Estimated by a model fitted to DFT

Within surrogate HSE06, a complex of Ag in place of one Si atom and a Cr interstitial in silicon (remark: shallow levels aren't counted) is found to have an energy of the +1/0 transition above the valence band top of 0.41 eV.